1. V2OF7 (Pc, monoclinic): ML-r2SCAN+U+rVV10 formation energy per atom -2.79 eV atom⁻¹
2. Ba2Rh2Cu4P5 (I4/mmm): ML-r2SCAN formation energy per atom -0.70 eV atom⁻¹
3. C12H12N10NiO4Se2 (P-1): ML-r2SCAN+rVV10 formation energy per atom -0.14 eV atom⁻¹
4. BeNb2Co3Sb3 (Cc): ML-r2SCAN formation energy per atom -0.36 eV atom⁻¹
5. ZnCu4Pt4 (I4/mmm, tetragonal): ML-r2SCAN formation energy per atom -0.22 eV atom⁻¹
6. SrYZn2Ga2 (Pm): ML-r2SCAN formation energy per atom -0.51 eV atom⁻¹
7. HgBe5I12 (Pmm2): ML-r2SCAN formation energy per atom -0.61 eV atom⁻¹
8. TcLi2Na3O6 (C2/m, monoclinic): ML-r2SCAN formation energy per atom -1.87 eV atom⁻¹
9. ScSm3La3AcS12 (Cmc21, orthorhombic): ML-BEEF-vdW formation energy per atom -2.27 eV atom⁻¹
10. Ni8Ca2O15 (P-1, triclinic): ML-r2SCAN formation energy per atom -1.36 eV atom⁻¹
11. W2Ta5C5 (I4/mmm, tetragonal): ML-r2SCAN formation energy per atom -0.52 eV atom⁻¹
12. Co4Fe8Tb (R-3m, rhombohedral): ML-r2SCAN formation energy per atom -0.04 eV atom⁻¹
13. Zn5Al2Ba4 (P2/m, monoclinic): ML-r2SCAN formation energy per atom -0.16 eV atom⁻¹
14. CoLa2As2 (P63/mmc, hexagonal): ML-r2SCAN formation energy per atom -1.27 eV atom⁻¹
15. Li2ZnC2N4 (P-3m1, trigonal): ML-HSE06 formation energy per atom -0.40 eV atom⁻¹
16. Sr2BiSbO6 (P21/c): ML-r2SCAN formation energy per atom -2.24 eV atom⁻¹
17. Sn2InP (Pca21, orthorhombic): ML-r2SCAN+rVV10 formation energy per atom -0.09 eV atom⁻¹
18. TiW5 (P63/m): ML-r2SCAN+rVV10 formation energy per atom -0.04 eV atom⁻¹
19. Be4Zn2IrPd (Cmme): ML-r2SCAN formation energy per atom -0.38 eV atom⁻¹
20. SmNd2Pr2LaO6 (R3, rhombohedral): ML-r2SCAN+rVV10 formation energy per atom -3.06 eV atom⁻¹
21. In4ZnMgSe4S4 (F-43m, cubic): ML-r2SCAN+rVV10 formation energy per atom -0.89 eV atom⁻¹
22. InBaRb3O4 (P-1, triclinic): ML-r2SCAN+rVV10 formation energy per atom -1.82 eV atom⁻¹
23. Ir2Ag3Fe2Ga (Pmm2, orthorhombic): ML-r2SCAN formation energy per atom -0.04 eV atom⁻¹
24. Al4ZnCa3 (Pmmn, orthorhombic): ML-r2SCAN formation energy per atom -0.30 eV atom⁻¹